Machine-learning estimates, not calculations

Within ML-HSE06 hybrid DFT, a hafnium divacancy (Va_Hf–Va_Hf) in monoclinic hafnium dioxide (P2₁/c, monoclinic) (remark: shallow levels aren't counted) is found to have a (−8/−4) transition level above the valence band of 2.86 eV.
Within ML-predicted HSE06 hybrid DFT, a pair made of an O self-interstitial and a Nb-on-Ga substitution (Oᵢ–Nb_Ga) in β-gallia (C2/m, monoclinic) (remark: shallow levels aren't counted) is found to have a (0/+2) transition level above the valence band of 2.14 eV.